Estimated by a model fitted to DFT

formula & symmetry & system & theory & remark & result \\
\hline
monoclinic HfO2 & P2_1/c & substitutional aluminum impurity at the hafnium site adjacent to a vanadium interstitial & ML-predicted HSE06 & shallow levels aren't counted & transition level ε(+2/+3) measured from the VBM 0.04 eV \\
SiC & P63mc & vacancy-mediated indium diffusion, 4H, on C's site, paired with a vacancy of C, charge 0 & ML-estimated r2SCAN & - & migration energy 5.82 eV \\
bixbyite In2O3 & Ia-3 & O at an interstitial site and F at an interstitial site side by side & ML-HSE06 & shallow levels aren't counted & energy of the +1/0 transition above the valence band top 1.03 eV \\
monoclinic ZrO2 & P21/c & K_i interstitial beside the O vacancy & ML-estimated HSE06 & shallow levels aren't counted & E(+1/0) − E_VBM 4.61 eV \\